Predictions of a model fitted to DFT for possibly hypothetical materials

## Ba3SnP3 (P2_1/c), point defect O_{P}, defect formation energy minimized over growth conditions
ML-r²SCAN+rVV10 with HSE06 band edges results
remark: further charges may be stable
formation energy for EF in the middle of the band gap: 1.69 eV

## AgMg2GaTe4 (I-42m), interstitial P
an ML model of the study of a defect (r²SCAN+rVV10, against HSE06's band edges, with one trapped carrier's self-interaction removed) results
remark: further charges may be stable
formation energy of the defect with the Fermi level at mid-gap, under growth conditions that favour it: 2.42 eV

## Mg2BeB6Se8S4 (Cc), interstitial Be, in the growth that favours it most
ML-r²SCAN with HSE06 band edges results
remark: further charges may be stable
formation energy for EF in the middle of the band gap: 3.25 eV

## Ca3BN3 (P4/mmm), La on Ca's site, in the growth that favours it most
ML-r²SCAN with HSE06 band edges results
remark: further charges may be stable
formation energy for EF in the middle of the band gap: -0.29 eV

## alpha-cadmium diphosphide, point defect As_{P}, defect formation energy minimized over growth conditions
ML-r²SCAN with HSE06 band edges results
remark: further charges may be stable
formation energy for EF in the middle of the band gap: 0.09 eV

## scheelite-type CaZnF4, point defect La_{Ca}, defect formation energy minimized over growth conditions
ML-r²SCAN with HSE06 band edges results
remark: further charges may be stable
formation energy for EF in the middle of the band gap: -1.26 eV

## (H3O)LiSO4 (Pna2_1), point defect Cl_{O}, defect formation energy minimized over growth conditions
ML-r²SCAN with HSE06 band edges results
remark: further charges may be stable
formation energy for EF in the middle of the band gap: 1.84 eV

## Al4GeO7 (Pmn2_1), point defect Au_{Al}, defect formation energy minimized over growth conditions
ML-r²SCAN with HSE06 band edges results
remark: further charges may be stable
formation energy for EF in the middle of the band gap: 3.49 eV

## CuCd2GaS4 (Pmn21), S vacancy, in the growth that favours it most
ML-r²SCAN+rVV10 with HSE06 band edges results
remark: further charges may be stable
formation energy for EF in the middle of the band gap: 1.65 eV

## BaIn2O4 (P2_1/c), point defect La_{Ba}, defect formation energy minimized over growth conditions
ML-r²SCAN with HSE06 band edges results
remark: further charges may be stable
formation energy for EF in the middle of the band gap: -1.22 eV

## Ca3Ga2N4 (C2/c), point defect Li_{Ca}, defect formation energy minimized over growth conditions
ML-r²SCAN with HSE06 band edges results
remark: further charges may be stable
formation energy for EF in the middle of the band gap: 0.47 eV

## GeN2 (Pa-3), point defect Li_{Ge}
an ML model of the study of a defect (r²SCAN, against HSE06's band edges, with one trapped carrier's self-interaction removed) results
remark: further charges may be stable
formation energy of the defect with the Fermi level at mid-gap, under growth conditions that favour it: 0.64 eV

## CuZnGaSe3 (C222), point defect Tl_{Zn}, defect formation energy minimized over growth conditions
ML-r²SCAN with HSE06 band edges results
remark: further charges may be stable
formation energy for EF in the middle of the band gap: 0.98 eV

## CsTc12Br25 (P-1), interstitial F
an ML model of the study of a defect (r²SCAN+rVV10, against HSE06's band edges) results
remark: further charges may be stable
formation energy of the defect with the Fermi level at mid-gap, under growth conditions that favour it: 0.86 eV

## MgCd2Te2S (Imm2), Na on Cd's site, in the growth that favours it most
ML-r²SCAN+rVV10 with HSE06 band edges results
remark: further charges may be stable
formation energy for EF in the middle of the band gap: 0.53 eV

## Sn3O4 (P21/c), Cr on Sn's site
an ML model of the study of a defect (r²SCAN+rVV10, against HSE06's band edges) results
remark: further charges may be stable
formation energy of the defect with the Fermi level at mid-gap, under growth conditions that favour it: 1.02 eV

## Ag2GaBS4 (I-4), point defect Mg_{Ga}, defect formation energy minimized over growth conditions
ML-r²SCAN with HSE06 band edges results
remark: further charges may be stable
formation energy for EF in the middle of the band gap: -0.11 eV

## Ba2ZrO4 (I4/mmm), point defect H_{i}
an ML model of the study of a defect (r²SCAN, against HSE06's band edges) results
remark: further charges may be stable
formation energy of the defect with the Fermi level at mid-gap, under growth conditions that favour it: 0.65 eV

## Cr2GeO5 (P-3m1), point defect N_{O}, defect formation energy minimized over growth conditions
ML-r²SCAN with HSE06 band edges results
remark: further charges may be stable
formation energy for EF in the middle of the band gap: 2.26 eV

## CdGa2S4 (I-4), interstitial Ga, in the growth that favours it most
ML-r²SCAN with HSE06 band edges results
remark: further charges may be stable
formation energy for EF in the middle of the band gap: 1.41 eV

## SrSm2PtO5 (P4/mbm), point defect Sr_{Pt}, defect formation energy minimized over growth conditions
ML-r²SCAN with HSE06 band edges results
remark: further charges may be stable
formation energy for EF in the middle of the band gap: 2.59 eV

## germanium selenide (Pnma), point defect Ge_{Se}, defect formation energy minimized over growth conditions
ML-r²SCAN+rVV10 with HSE06 band edges results
remark: further charges may be stable
formation energy for EF in the middle of the band gap: 1.62 eV

## zinc thiogallate (I-4), point defect Zn_{Ga}, defect formation energy minimized over growth conditions
ML-r²SCAN+rVV10 with HSE06 band edges results
remark: further charges may be stable
formation energy for EF in the middle of the band gap: 0.25 eV

## CsAsSe2 (Pbca), point defect N_{Se}, defect formation energy minimized over growth conditions
ML-r²SCAN+rVV10 with HSE06 band edges results
remark: further charges may be stable
formation energy for EF in the middle of the band gap: 2.67 eV

## zinc silicate phase IV, point defect Ga_{i}
an ML model of the study of a defect (r²SCAN, against HSE06's band edges) results
remark: further charges may be stable
formation energy of the defect with the Fermi level at mid-gap, under growth conditions that favour it: 1.25 eV

## KGdO2 (R-3m), point defect C_{O}, defect formation energy minimized over growth conditions
ML-r²SCAN with HSE06 band edges results
remark: further charges may be stable
formation energy for EF in the middle of the band gap: 4.34 eV

## α-Li₃BO₃, Zn substitutional on B, in the growth that favours it most
ML-r²SCAN with HSE06 band edges results
remark: further charges may be stable
formation energy for EF in the middle of the band gap: 0.84 eV

## Sr3Ga2O6 (R-3), point defect Ca_{Sr}, defect formation energy minimized over growth conditions
ML-r²SCAN with HSE06 band edges results
remark: further charges may be stable
formation energy for EF in the middle of the band gap: 0.26 eV

## zinc metatitanate (R3c), point defect Al_{Ti}, defect formation energy minimized over growth conditions
ML-r²SCAN with HSE06 band edges results
remark: further charges may be stable
formation energy for EF in the middle of the band gap: 0.30 eV

## BiAl2Se4 (P4/nnc), point defect F_{Se}, defect formation energy minimized over growth conditions
ML-r²SCAN+rVV10 with HSE06 band edges results
remark: further charges may be stable
formation energy for EF in the middle of the band gap: 1.37 eV

## Hg3V2O6 (C2/m), point defect v_{Hg}, defect formation energy minimized over growth conditions
ML-r²SCAN with HSE06 band edges results
remark: further charges may be stable
formation energy for EF in the middle of the band gap: 1.02 eV

## Zn3SeTe2 (Cc), point defect O_{Se}, defect formation energy minimized over growth conditions
ML-r²SCAN with HSE06 band edges results
remark: further charges may be stable
formation energy for EF in the middle of the band gap: 1.20 eV